Estimates, from a fitted model

# ML-estimated heat of formation [eV/atom]; ML-estimated bulk modulus [gigapascals]; ML-estimated Debye temperature Θ_D [K]; ML-estimated elastic modulus E [GPa]; ML-estimated volume per atom V₀ [Å³]
NaEuF4 (space group P-6) -3.81 68 340 81 13.14
Ni5Zr3F22 -3.06 47.9 400 89 12.94
BiS0.67Se0.33I (space group Pnma, no. 62) -0.39 23.8 130 30.2 30.7
DySmO3 -3.84 151 400 184 14.45
Na2Nb4S11 -1.11 44.0 270 56 20.4
BeV2Ga2Pd7 -0.43 173 310 173 13.96
Cu1.96S0.5Se0.5 -0.23 82 220 56 15.79
Zr3Ta2 -0.05 113 160 65 21.1
Rb6Co2O5 -1.38 34.2 190 29.4 22.5
PrFeSe3 -1.29 66 230 75 22.4
NiIr7 0.02 325 380 447 13.86
Hg2C6 0.50 44.0 220 64 15.74
Pb2Ag2O3 -0.72 38.3 160 40.3 18.27
NiRh2 0.02 239 460 303 12.96
EuYO3 (space group Pnma, no. 62) -3.72 147 420 179 14.22
BO (boron monoxide) -2.08 43.1 620 100 11.31
Cs2NaLuI6 -1.70 13.5 110 17.5 44.2
RhAsSe -0.67 148 380 209 17.35
AlNi2 -0.49 172 440 186 11.57
AlV2Fe -0.27 159 520 208 13.27
CaCo3 -0.04 93 310 107 15.09
NiGeO3 -1.72 203 610 249 9.82
ZnRu -0.07 186 380 215 13.71
GdB2 (gadolinium diboride) -0.66 148 560 288 12.44